* Se₂₈H₂₂Cd₃O₂₀Mn₄ (space group P1̄): ML-HSE06 hybrid DFT estimated band gap 1.38 eV